Estimated by a model fitted to DFT

When I on O's site next to Ta on Hf's site in polar orthorhombic HfO2 is calculated with ML-estimated HSE06 (remark: shallow levels aren't counted), the E(-4/-5) − E_VBM is 5.85 eV.